Estimates, from a fitted model

# ML-estimated Debye temperature θ_D [K]; ML-estimated compression modulus [GPa]
Cs2Mg4Nb3Se10 is 198, 30.6
Pb0.07Sn0.93Se0.1Te0.9 is 193, 39.2
sodium lanthanum oxide is 380, 78
Sr2Re0.97Os0.03O4 is 411, 139
MnPd2Te2 is 174, 75
trigonal Ag5O6Re2 (P-31m, no. 162) is 200, 70
CoSi3 is 600, 139
NdCuTeN is 255, 85
Mg4P6Zn7 is 392, 69
Fe6Mo6N is 443, 272
As3CuGe2 is 311, 74
Mn6NbSn6 is 314, 83
Fe2RhSn is 309, 163
LaPtSn3 is 214, 85
AgBaCeNa6Sn3 is 221, 29.2
Al2Be3Ge6O18 is 602, 154
Rh1.08Ge0.85Cd0.15 is 335, 171
Na2Ti2Al2O is 400, 69
P0.92As0.08 is 305, 26.3
Ta0.07Pt0.93 (Fm-3m) is 235, 277
KAg2Se2 is 170, 35.7
K4S3 is 232, 21.5
LuNi0.68Ge0.5Si2.63 is 427, 116